CaMnW2O6 [P6_522] by ML-r²SCAN+U -> elastic shear modulus 54 GPa